Estimates for ideal, clean interfaces

formula & functional & remark & work of separation [J/m²] \\
\hline
C2/m Ni₃Sn₄(001) on P6₃/mmc Zr(101̄1) & surrogate r2SCAN+rVV10 & - & 3.35 \\
Pm3̄m ThRh₃(111) on Pnma SrCaSi(100) & surrogate r2SCAN+rVV10 & this method failed a lab check: work of separation & 2.28 \\
P6₃/mmc Ti₃Al(0001) on R3̄m Bi₂GeTe₄(0001) & surrogate r2SCAN+rVV10 & this method failed a lab check: work of separation & 1.58 \\
F4̄3m AlSb(111)B on Pnma TlAgTe(001) & surrogate r2SCAN+rVV10 & - & 0.71 \\
Pnma LaInO₃(001) on I4̄2m NiSi₃P₄(102) & surrogate r2SCAN+rVV10 & - & 1.48 \\
I4̄2d CuInS₂(101) on Fm3̄m CrN(100) & surrogate r2SCAN+rVV10 & - & 1.11 \\
Cmcm YGe(010) on Cmc21 Si2N2O(010) & surrogate r2SCAN+rVV10 & this method failed a lab check: work of separation & 2.1 \\
Cmcm TaB(010) on Pnma NiSi(011) & surrogate r2SCAN+rVV10 & - & 4.59 \\
P6/mmm ThNi2(10-11) on P4/mmm CoPt(100) & surrogate r2SCAN+rVV10 & - & 4.35 \\
Sr-ended SrZrO₃(010) with a Ca(111) overlayer & surrogate r2SCAN+rVV10 & this method failed a lab check: a work of adhesion's change between two substrates & 0.83 \\
R3̄m CuAlO₂(011̄2) on P4/nmm LaCuOSe(102) & surrogate r2SCAN+rVV10 & - & 0.83 \\
P6/mmm YCu₅(101̄0) on I4/mcm Fe₂B(101) & surrogate r2SCAN+rVV10 & - & 3.02 \\